Properties predicted by machine learning for materials that may not exist

With an ML model of a calculation of effective masses (r²SCAN on HSE06's structure, without spin-orbit coupling), we obtain for trigonal Sr₄Ta₂O₉ (strontium tantalum oxide) [P3̄c1] a mean hole effective mass m_h* of 8.8 m₀.
Calculations on Si₂₁.₉Al₁₀.₂Sr₄.₄O₆₃.₅ glass with ML-r²SCAN (remark: a learned potential made the glass) yield an estimated bandgap with tail states of 4.53 eV.
Calculations on HgS3Cl8 [P-1] with ML-HSE06 yield an estimated energy band gap of 3.37 eV.
With ML-r²SCAN+rVV10, we obtain for Si₃₁.₆₉Al₃.₉₆B₃.₁₇Ba₀.₇₉O₃₁.₄N₂₈.₉₈ glass (remark: a learned potential made the glass) an E_form of -1.96 eV/atom.